Approximate values from a learned model for real and hypothetical materials

Calculations on substitutional Ca on the In site in CuZn2InS4 [I-42m, No. 121] (at the chemical potential limit most favorable to the defect) with ML-r2SCAN with HSE06 band edges (remark: further charges may be stable) yield a formation energy (E_F = E_g/2) of 1.15 eV.
With ML-r2SCAN with HSE06 band edges, we obtain for Si on Al's site in GaAl7O12 [R-3] (in the growth that favours it most) (remark: further charges may be stable) a formation energy (E_F = E_g/2) of 0.92 eV.